Every entry in this file is a machine-learned estimate of what the listed functional would return, not a calculated or measured result. Some random noise has been added.

The predicted minimum segregation energy (interface minus semiconductor interior, at the most favourable site) for the Os/Ge(110) heterointerface hosting an interstitial Au atom (remark: an idealized interface), using ML-r2SCAN, is -2.5 eV.
The short answer is that the ML-r2SCAN impurity-modified work of separation for the CuAu(101)/molybdenum disilicide-type WSi2(101) interface with a sheet density of 9.3e14 H atoms per cm² (remark: not checked against measurements) is about 1.3 J/m2.
ML-r2SCAN+rVV10 puts the work of separation (relaxed, with the impurity staying on whichever surface gives the lower energy) for MgF2(110) (rutile structure) covered first with H at 12.6 atoms per nm² and then with NiAl(110) (remark: this method failed a lab check: a work of adhesion's change between two substrates) at 0.33 J/m2.
As for the Fe_i defect added to a vacant site bordered by one S in substitutional positions in silicon, the sequential binding energy (energy with which the preformed neutral cluster holds one further neutral interstitial) with ML-HSE06 comes out at 3.5 eV.
The ML-r2SCAN number for the segregation energy of interstitial vanadium at the boundary between Si(111) and a film of Zr5Si3 (remark: an idealized interface) is -3.5 eV.
Density functional theory with ML-HSE06 puts the binding energy (drop in energy from two distant neutral defects to one neutral pair) for InP containing one Sb atom in place of a host P atom and one Mo atom in place of a host In atom as nearest neighbours at 0.01 eV.
Property: film-substrate work of separation (including relaxation, with the impurity remaining on the surface where it is more stable); system: TiN(001) deposited over S at a dose of 9.8e14 cm^-2 on Ta3N5(110) (pseudobrookite structure) (remark: not checked against measurements); ML-r2SCAN value: about 0.8 J/m².
For the relaxed work of separation of TaB(111) (CrB structure) covered first with 0.86 ML of F and then with La(111) (remark: not checked against measurements), ML-r2SCAN yields 2.3 J/m².
The value we adopt for the ML-HSE06 neutral complex binding energy of a pair of adjacent defects in SiGe, ordered as zinc blende (the real alloy is random) comprising Sn occupying one Si site and Cd substituting for Si is -0.05 eV.
The ML-r2SCAN functional places the energy of segregation (dopant at the optimal interface site minus dopant in the semiconductor) for an extra Zr atom between lattice sites at the interface between ScGe (CrB type) and SiGe(001) (remark: an idealized interface) at about -1.53 eV.
The neutral-pair binding energy (positive when the pair is more stable than its separate neutral parts) obtained with ML-HSE06 for an extra Al atom between lattice sites and Cr at a site normally held by Ge on neighbouring sites in SiGe is 2.0 eV.
System: an extra Pd atom between lattice sites where amorphous Lu2O3 meets Ge(001) (remark: an idealized interface; a learned potential made the glass); functional: ML-r2SCAN; energy of segregation (dopant at the optimal interface site minus dopant in the semiconductor): -0.4 eV.
The predicted binding energy (cost of moving the two defects far apart, all species neutral) for the nearest-neighbour pair of Cr at a site normally held by Si and one Zn atom in place of a host Si atom in SiGe (F-43m), using ML-HSE06, is about 0.4 eV.
ML-HSE06 predicts the cluster binding energy (isolated neutral vacancy and dopants minus the neutral cluster) for the vacancy-centred Mg3PV cluster in Ge to be about 4.2 eV.
